A fitted model's guesses for real and hypothetical materials (not first-principles results)

ML-DFT-HSE06 predicts that a Ti vacancy in Ti4Cu2O9F2 in C2/m (remark: further charges may be stable) has an E(0/1-) - E_VBM of 1.16 eV.
ML-r2SCAN with HSE06 band edges predicts that a Ta dopant on a W site in WY6O12 in R-3 (remark: further charges may be stable) has an E(0/1-) - E_VBM of 0.95 eV.
ML-r2SCAN with HSE06 band edges predicts that interstitial N in YMoN3 in C2/c (remark: further charges may be stable) has an E(0/1-) - E_VBM of 1.95 eV.
ML-DFT-HSE06 predicts that a C dopant on an O site in lithium niobite (NbLiO2) (remark: further charges may be stable) has an E(0/1-) - E_VBM of 0.59 eV.
ML-DFT-HSE06 gives an Ir dopant on a Sc site in Sc2O3 in C2/m (remark: further charges may be stable) an E(0/1-) - E_VBM of 3.67 eV.
ML-r2SCAN with HSE06 band edges gives a Pd dopant on a Mg site in ordered MgSe0.8S0.2 in Immm (remark: further charges may be stable) an E(0/1-) - E_VBM of 1.70 eV.
ML-r2SCAN+rVV10 with HSE06 band edges predicts that a N dopant on a S site in InAgTeS in Cc (remark: further charges may be stable) has an E(0/1-) - E_VBM of 0.16 eV.
ML-r2SCAN with HSE06 band edges predicts that interstitial H in MgK4F6 in R-3c (remark: further charges may be stable) has an E(0/1-) - E_VBM of 6.13 eV.
ML-r2SCAN+rVV10 with HSE06 band edges gives a Se antisite on the Li site in ZnLiCsSe2 in I-4m2 (remark: further charges may be stable) an E(0/1-) - E_VBM of 1.54 eV.
ML-DFT-HSE06 predicts that a Nb dopant on a Mo site in MoIn2O6 in P4_2/mnm (remark: further charges may be stable) has an E(0/1-) - E_VBM of 0.68 eV.
ML-r2SCAN with HSE06 band edges predicts that a Zn dopant on a Ge site in MgBaGe in Pnma (remark: further charges may be stable) has an E(0/1-) - E_VBM of 0.15 eV.
ML-DFT-HSE06 gives Ru on S's site in CuInSiS4 in I-4 (remark: further charges may be stable) an E(0/1-) - E_VBM of 1.72 eV.
ML-DFT-HSE06 gives interstitial H in SrCaHf2O6 in Pmc21 (remark: further charges may be stable) an E(0/1-) - E_VBM of 4.13 eV.
ML-r2SCAN+rVV10 with HSE06 band edges gives an As dopant on a Te site in Rb2Te3 in Pnma (remark: further charges may be stable) an E(0/1-) - E_VBM of 1.04 eV.
ML-r2SCAN with HSE06 band edges predicts that a Nb dopant on a Hf site in Hf2N2S in P-3m1 (remark: further charges may be stable) has an E(0/1-) - E_VBM of 1.85 eV.
ML-DFT-HSE06 gives a H vacancy in C4H6I7NaO2 in P2_1/c (remark: further charges may be stable) an E(0/1-) - E_VBM of 0.99 eV.
ML-r2SCAN with HSE06 band edges gives a Mo vacancy in MoCa3N4 in Pmn2_1 (remark: further charges may be stable) an E(0/1-) - E_VBM of 2.76 eV.
ML-r2SCAN with HSE06 band edges gives a Fe dopant on an In site in SnIn2Se in I-42d (remark: further charges may be stable) an E(0/1-) - E_VBM of 0.34 eV.
ML-r2SCAN+rVV10 with HSE06 band edges predicts that H on Te's site in Cd3ZnTe4 in R3m (remark: further charges may be stable) has an E(0/1-) - E_VBM of 0.75 eV.
ML-DD-RSH-CAM predicts that a S vacancy in NbHSeS in R3m (remark: further charges may be stable) has an E(0/1-) - E_VBM of 1.47 eV.
ML-DFT-HSE06 predicts that a Ta dopant on a Sb site in LaSrSbTe in R3m (remark: further charges may be stable) has an E(0/1-) - E_VBM of 0.65 eV.
ML-DD-RSH-CAM predicts that a H vacancy in RbH in Fm-3m (remark: further charges may be stable) has an E(0/1-) - E_VBM of 5.36 eV.
ML-DFT-HSE06 predicts that a N dopant on an O site in Ta2Ca2O7 in C2/m (remark: further charges may be stable) has an E(0/1-) - E_VBM of 2.33 eV.
ML-r2SCAN with HSE06 band edges predicts that a F dopant on a Se site in MgSe2 in Pa-3 (remark: further charges may be stable) has an E(0/1-) - E_VBM of 0.84 eV.